# Neural-network predictions for materials that may not exist (not simulated directly)

NaSbO₂ (sodium metaantimonite) (C2/c, #15) was studied in ML-r2SCAN+rVV10, where its bulk modulus B_0 equals 41.7 GPa. MgZr6Rh5 (Immm) was studied in ML-DFT (PBEsol), where its bulk modulus B_0 equals 152 GPa.